Estimates, from a fitted model

Columns: ML-estimated mean atomic volume [Å^3]; ML-estimated temperature of fusion [K]
Zn2AsO(PO4)2 | 12.81, 1100
B2H4NiO2F8 | 10.04, 550
KTa4O6 | 12.70, 2400
PH9Pt0.6Pd0.4C3Cl2 | 12.10, 380
Gd2.95Tb0.05As5O12 | 15.25, 1300
GaH10Br2N | 13.95, 300
O4H3HgCl2N2 | 13.93, 380
Tm0.1Sc0.242Y0.3316Lu1.3264O3 | 13.78, 2500